Estimated by a model fitted to DFT

According to ML-predicted r2SCAN+rVV10, Ti₃AlN(110) on a LaH₂(110) substrate has an ideal work of separation of 2.43 J/m2.

According to ML-predicted r2SCAN+rVV10, SiO₂(101) [P4₁2₁2] on a Mg₂Sn(111) substrate has an ideal work of separation of 1.99 J/m2.

According to ML-predicted r2SCAN+rVV10, Ti₂O(01-11) on a Ta₂N(11-2-1) substrate has an ideal work of separation of 4.62 J/m2.

At the ML-predicted r2SCAN+rVV10 level, Pnma ZrGe(001) on R-3m Ba2PCl(0001) (remark: this method failed a lab check: work of separation) shows an ideal work of separation of 0.65 J/m2.

According to ML-predicted r2SCAN+rVV10, tetragonal BaTiO₃(110) on a CdSnP₂(110) substrate has an ideal work of separation of 1.1 J/m2.

According to ML-predicted r2SCAN+rVV10, Pm-3m BaNbO3(100) on P4/mbm V3B2(110) has an ideal work of separation of 3.16 J/m2.

At the ML-predicted r2SCAN+rVV10 level, P42/mnm TaO2(100) on P6/mmm LaCu2(10-11) shows an ideal work of separation of 1.29 J/m2.

According to ML-predicted r2SCAN+rVV10, Nb₂Se(001) on a SrAgP(10-12) substrate (remark: this method failed a lab check: work of separation) has an ideal work of separation of 1.01 J/m2.

At the ML-predicted r2SCAN+rVV10 level, Fd-3m LiGa(111) on Immm V3B4(110) shows an ideal work of separation of 2.27 J/m2.

According to ML-predicted r2SCAN+rVV10, IrGe₄(0001) on a 4H SiC(0001)A substrate (remark: this method failed a lab check: work of separation) has an ideal work of separation of 4.21 J/m2.

According to ML-predicted r2SCAN+rVV10, Zr(0001) on a K₂MgH₄(001) substrate (remark: this method failed a lab check: work of separation) has an ideal work of separation of 0.65 J/m2.

According to ML-predicted r2SCAN+rVV10, HoTl(100) on a NbAs(103) substrate has an ideal work of separation of 2.82 J/m2.